# Properties predicted by machine learning for materials that may not exist (not simulated directly)

1. Al2O4V (P-3m1): ML-r²SCAN+U hole effective mass mp* 7.6 m_e
2. BiO6Sc3 (P2_12_12_1), at 300 kelvin: ML-DFT-r2SCAN lattice thermal conductivity without isotope scattering 2.26 W/mK
3. Ge(001)–Sc interface: ML-r²SCAN with HSE06 band edges (remark: this method failed a lab check) electron barrier height 0.19 eV
4. Si0.0625Ge0.9375/Si0.5625Ge0.4375 (substrate: Si(001)): ML-HSE06 + spin-orbit coupling (remark: this method failed a lab check) CBO (second layer relative to the first layer) -0.21 eV
5. YInO3/PbZr0.75Sn0.25O3 (substrate: GdScO3(001)): an ML model of a dielectric-dependent hybrid + spin-orbit coupling (remark: this method failed a lab check) CBO (second layer relative to the first layer) -1.28 eV
6. AsCa8Nb7O32 (P1): ML-r²SCANh heat of formation -2.84 eV atom⁻¹
7. In2S3 (P2_1/m), interstitial sulfur (S_i), in the growth regime where the defect forms most readily: ML-r²SCAN with HSE06 band edges (remark: further charges may be stable) midgap formation energy 0.93 eV
8. Al(001) coating on TiSi-terminated Mn5Si3-structured Ti5Si3(0001): ML-r²SCAN+rVV10 (remark: this method failed a lab check) interfacial cleavage energy 2.62 J/m^2
9. Li3O6Ta2V (Cmcm): ML-DFT-r2SCAN shear modulus of elasticity 117 GPa
10. Ge/In0.0625Al0.125Ga0.8125As (substrate: Ge(001)): ML-HSE06 + spin-orbit coupling (remark: this method failed a lab check) CBO (second layer relative to the first layer) 0.00 eV
11. GaInSe3 (C2/m): ML-r²SCAN+rVV10 hole effective mass mp* 0.90 m_e
12. a-Al2O3–Pt3Pb interface, with 7 interfacial O atoms per nm²: ML-DFT-r2SCAN (remark: a learned potential made the glass; this method failed a lab check) WF_eff 5.92 eV
13. amorphous Nb53Fe25Ge22 oxide: ML-r²SCAN with HSE06's shift (remark: a learned potential made the glass; this method failed a lab check) predicted optical gap E_opt from Tauc extrapolation 4.19 eV
14. CrGeTa (P4/nmm), paired Cr-on-Ge and Ge-on-Cr antisites, charge: 0: ML-DFT-r2SCAN ΔE for site exchange of a nearby atom pair 2.31 eV
15. N2F6 (C2/m): ML-DFT-HSE06 predicted E_gap 9.27 eV
16. Li4GeO4 (Cmcm), Mg on Li's site, in the growth that favours it most: ML-r²SCAN with HSE06 band edges (remark: further charges may be stable) midgap formation energy 0.24 eV
17. InP/GaAs0.75Sb0.25 (substrate: In0.875Ga0.125As(110)): ML-HSE06 + spin-orbit coupling (remark: this method failed a lab check) CBO (second layer relative to the first layer) -0.22 eV
18. a-Zr0.66Hf0.25Y0.09Ox: ML-DFT-r2SCAN (remark: a learned potential made the glass) low-frequency dielectric constant 22.5
19. AlBiMgTe4 (P4/nnc): ML-DFT-r2SCAN shear modulus of elasticity 12.4 GPa
20. AgBiCa3Te4 (R-3m): ML-HSE06+D3 predicted E_gap 0.74 eV
21. In6IrPt2Sr3 (R-3): ML-r²SCAN+rVV10 predicted E_gap 0.00 eV
22. I6S2Sn5 (C2/c): ML-DFT-HSE06 predicted E_gap 1.99 eV
23. Pt(001) on Ca-ended CaZrO3(010) (orthorhombic perovskite structure): ML-r²SCAN+rVV10 with HSE06 band edges electron barrier height 2.54 eV
24. cubic Li(110) on a hexagonal TiB2(0001) substrate: ML-r²SCAN+rVV10 (remark: this method failed a lab check) work of separation (WoS) 3.87 J/m^2
25. a-Se0.51Ge0.33Si0.16: an ML model of a learned potential ρ 4.04 g/cm³
26. AlOY3 (P4_12_12): ML-DFT-PBEsol heat of formation -1.39 eV atom⁻¹
27. La3Pd3Y4 (I-43d), (211) surface plane: ML-r²SCAN+rVV10 surface energy σ 1.18 J/m^2
28. trigonal SnS2(0001) on a hexagonal ZnSe(11-20) substrate: ML-r²SCAN+rVV10 (remark: this method failed a lab check) work of separation (WoS) 0.23 J/m^2
29. cubic YPd3(111)/tetragonal AgInTe2(110): ML-r²SCAN+rVV10 with HSE06 band edges (remark: this method failed a lab check) electron barrier height 0.08 eV
30. MgMnPd6 (P4/mmm): ML-DFT-r2SCAN shear modulus of elasticity 50 GPa
31. FeO11P3Si (R-3c): ML-r²SCAN+U (remark: without LO-TO splitting) top zone-centre optical mode 1320 cm-1
32. Ba4CaCr4F28Si2Zn (P4/nmm), at 300 kelvin: ML-r²SCAN+U lattice thermal conductivity without isotope scattering 0.96 W/mK